Surrogate-model predictions

4H-SiC, substitutional arsenic on the silicon sublattice next to a platinum atom occupying a carbon site / ML-predicted HSE06 (remark: shallow levels aren't counted) / transition level above valence band (+1/0) 1.69 eV
Hf0.5Zr0.5O2 in hafnia's polar orthorhombic form, with Hf and Zr in alternate (001) planes, manganese substituting for zirconium paired with yttrium in place of one zirconium atom / estimated HSE06 / binding energy (positive if they attract) (Mn_Zr(0) + Y_Zr(-1) → Mn_Zr–Y_Zr(-1)) 0.08 eV
α-Al2O3, single Ni interstitial paired with the V_Al defect at nearest-neighbour distance / ML-estimated HSE06 / association energy for v_Al(-2) + Ni_i(+2) → v_Al–Ni_i(0) 4.16 eV
m-HfO2, Mo on Hf's site next to Sn on Hf's site / ML-predicted HSE06 (remark: shallow levels aren't counted) / transition level for -2/-3 relative to the VBM 5.02 eV
wurtzite GaN, P occupying one Ga site adjacent to Si at a site normally held by Ga / ML-HSE06 / binding energy (Fermi level at mid-gap) -0.94 eV
SiGe, ordered as zinc blende (the real alloy is random), Mg_Si-F_i complex / estimated HSE06 (remark: shallow levels aren't counted) / +1/0 ionization level above the VBM 0.07 eV
monoclinic ZrO2 (P21/c), Sc on Zr's site next to W on Zr's site / ML-HSE06 (remark: shallow levels aren't counted) / transition level above valence band (0/-1) 3.74 eV
bixbyite Y2O3, B at an Y site paired with Hf on the Y site / estimated HSE06 (remark: shallow levels aren't counted) / +1/-1 level, VBM-referenced 4.9 eV
silicon, Li on Si's site next to interstitial Na / ML-estimated HSE06 / binding energy with the Fermi level at the valence band's top 0.43 eV
zinc-blende InP, complex of substitutional calcium on the indium sublattice and titanium on the indium site / ML-HSE06 (remark: shallow levels aren't counted) / E(0/-1) − E_VBM 1.35 eV
bixbyite In2O3 (Ia-3), Ti_In-Fe_i complex / ML-predicted HSE06 / binding energy of the +2 complex -0.27 eV
zinc-blende GaAs, nearest-neighbour pair of one Cr atom in an interstitial position and Sn substituting for Ga / ML-estimated HSE06 (remark: shallow levels aren't counted) / energy of the +2/+1 transition below the conduction band bottom 0.74 eV
β-Si3N4, C on N's site next to Sc on Si's site / estimated HSE06 / binding energy (positive if they attract) (Fermi level at the valence band's top) 0.94 eV
hexagonal La2O3 (P-3m1), Lu_La substitutional defect and the O_i defect on neighbouring sites / ML-estimated HSE06 / complex binding energy, Lu_La(0) + O_i(+1) → Lu_La–O_i(+1) 0.3 eV
α-quartz SiO2, Be on Si's site next to Mg on Si's site / ML-predicted HSE06 / binding energy (positive if they attract) (Fermi level at the valence band's top) 2.29 eV
BN (F-43m), C substituting for N and a single Ca atom replacing B on neighbouring sites / ML-estimated HSE06 / binding energy of the +3 complex 2.11 eV